Crystal & Symmetry & Method & Static dielectric constant κ \\
\hline
Ca3Y2Sb4 & Pnma & ML-r2SCAN meta-GGA & 23.0 \\
Sc2Ti3O9 & P-1 & ML-r2SCAN meta-GGA & 43.4 \\
Cs$_{6}$Ge$_{2}$O$_{7}$ & No. 14 & ML-r2SCAN and HSE06 & 9.9 \\
Ga$_{4}$Rb$_{3}$S$_{8}$Tl & No. 1 & ML-r2SCAN and r2SCAN+rVV10 & 11.6 \\
Bi$_{2}$F$_{12}$Sr & No. 2 & ML-r2SCAN and r2SCAN+rVV10 & 6.9 \\
FeRhO3 & R-3 & ML-r2SCAN+U and HSE06 & 16.6 \\
Ga$_{5}$InN$_{6}$ & No. 156 & ML-r2SCAN meta-GGA & 10.4 \\
Si3Sn9Se16 & P-4m2 & ML-r2SCAN+U and HSE06 & 30.6 \\